Estimated by a model fitted to DFT

rutile TiO2, Be at a Ti site next to a Cl interstitial
functional: ML-HSE06
remark: shallow levels aren't counted
-1/-2 ionization level above the VBM: 2.25 eV

zinc-blende GaAs, Zn on Ga's site next to interstitial As
functional: ML-HSE06
energy lowering upon pairing, Zn_Ga(-1) + As_i(0) → Zn_Ga–As_i(-1): 0.25 eV

α-Al2O3, Fe on Al's site next to In on Al's site
functional: surrogate HSE06
remark: shallow levels aren't counted
transition level above valence band (-1/-2): 7.38 eV

silicon, first-neighbour pair formed by Cr at an interstitial site and a single Cr interstitial
functional: estimated HSE06
binding energy for E_F pinned at the conduction band's bottom: 0.98 eV